Estimates from a network trained on simulations for known or invented materials (not first-principles results)

With ML-DFT (r2SCAN), we obtain for CrZr on amorphous SiO2 (remark: a learned potential made the glass) a W_sep (unrelaxed) of 2.64 J/m². Calculations on a Pt3Ru/a-HfO2 gate stack with ML-DFT (r2SCAN) (remark: a learned potential made the glass) yield a W_sep (unrelaxed) of 1.64 J/m². Calculations on a Zn3Al/a-Al2O3 gate stack with ML-DFT (r2SCAN) (remark: a learned potential made the glass) yield a W_sep (unrelaxed) of 1.06 J/m². Calculations on a WAl/a-SiO2 gate stack with ML-DFT (r2SCAN) (remark: a learned potential made the glass) yield a W_sep (unrelaxed) of 0.81 J/m². Calculations on crystalline RhZrC2 on amorphous HfO2 with ML-DFT (r2SCAN) (remark: a learned potential made the glass) yield a W_sep (unrelaxed) of 2.36 J/m². Calculations on a largely disordered Cr3Ca/a-ZrO2 gate stack with ML-DFT (r2SCAN) (remark: a learned potential made the glass) yield a W_sep (unrelaxed) of 4.19 J/m². Calculations on a crystalline Ni3Ti/a-SiO2 gate stack with ML-DFT (r2SCAN) (remark: a learned potential made the glass) yield a W_sep (unrelaxed) of 2.03 J/m². Calculations on a MgSc/a-ZrO2 gate stack with ML-DFT (r2SCAN) (remark: a learned potential made the glass) yield a W_sep (unrelaxed) of 3.40 J/m². With ML-DFT (r2SCAN), we obtain for a crystalline Ti3ZrN4/a-ZrO2 gate stack, with 2 O/nm² at the interface (remark: a learned potential made the glass) a W_sep (unrelaxed) of 3.68 J/m². Calculations on a Hf3In/a-Al2O3 gate stack with ML-DFT (r2SCAN) (remark: a learned potential made the glass) yield a W_sep (unrelaxed) of 2.17 J/m². Calculations on MgMo on amorphous Al2O3 with 7 O/nm² between them with ML-DFT (r2SCAN) (remark: a learned potential made the glass) yield a W_sep (unrelaxed) of 2.52 J/m². Calculations on crystalline TaZr on amorphous Al2O3 with 7 O/nm² between them with ML-DFT (r2SCAN) (remark: a learned potential made the glass) yield a W_sep (unrelaxed) of 2.25 J/m².